# Output of a DFT surrogate for known or invented materials (not first-principles results)

When tetragonal ZrTl$_2$ (110) (I4/mmm, No. 139) is calculated with ML-r²SCAN, the E$_{vac}$ − E$_F$ is 3.95 eV.